Approximate values: calculated results with some random noise added.

Within the approximate DFT (r2SCAN) approximation, the upper bound on the migration barrier (in all three dimensions) for hafnium-vacancy-assisted migration of hafnium-site tungsten in polar orthorhombic hafnium dioxide (2- charge state) takes the value 4.32 eV.
The approximate hybrid DFT (HSE06) functional places the metastable transition level below conduction band (0/-1) for In on Hf's site next to N on O's site in monoclinic HfO2 (P21/c) at 3.7 eV.
The approximate DFT (r2SCAN) result for the migration barrier (along [0 0 1]) of migration of the magnesium interstitial in polar orthorhombic hafnium dioxide (2+ charge state) is 2.64 eV.
This section concerns a substitutional B impurity (Al or Ga site) at the Al₀.₂₅Ga₀.₇₅As/GaAs(001) interface (incorporated dose: 0.78x10^14 at/cm2), whose segregation energy (from the interior of Al0.25Ga0.75As) in approximate DFT (r2SCAN) is -0.02 eV.
The entry for the Si₀.₅Ge₀.₅/Ge(001) heterojunction with an interfacial Ge or Si atom replaced by B (incorporated dose: 1.55x10^14 at/cm2) (remark: the alloy is an ordered stand-in) records the approximate hybrid DFT (HSE06) segregation energy (from the interior of Ge) as 0.09 eV.
For the electron barrier from the lower sheet into the upper for an AlOCl/PdS₂ heterobilayer, the approximate r2SCAN+rVV10 with HSE06 band edges value is about 2.28 eV.
Checked the approximate DFT (r2SCAN) vacancy formation energy for molybdenum-vacancy-assisted migration of molybdenum-site ruthenium in bcc molybdenum and got about 3.12 eV.
